Calculated results with some random noise added

approximate HSE06 run on ordered Hf₀.₅Zr₀.₅O₂ in #7, complex formed by a Ta atom occupying a Hf lattice site and an O monovacancy (Ta_Hf–V_O), an ordered alloy (remark: some electrons of Ta_Hf–v_O(-5) may be the host's own; Ta_Hf–v_O(-5) may not be converged) finished: transition level ε(3-/5-) measured from the VBM = 5.67 eV
approximate HSE06 run on InGaZnO₄ (indium gallium zinc oxide) in #10, complex formed by Zn on the Ga site and an In monovacancy (Zn_Ga–V_In), an ordered alloy (remark: Zn_Ga–v_In(-4) can rearrange into a lower defect; Zn_Ga–v_In(-4) may not be converged; Zn_Ga–v_In can rearrange into a lower defect) finished: transition level ε(3-/4-) measured from the VBM = 2 eV
approximate HSE06 run on monoclinic HfO2 in P21/c, C on O's site next to Lu on Hf's site (remark: the host may rearrange around C_O–Lu_Hf(+5); C_O–Lu_Hf(+5) may not be converged) finished: transition level ε(5+/3+) measured from the VBM = 2.48 eV
approximate HSE06 run on 4H-SiC in P63mc, As on Si's site next to C on Si's site (remark: at or just beyond a band edge in HSE06) finished: transition level ε(+/-) measured from the VBM = 3.49 eV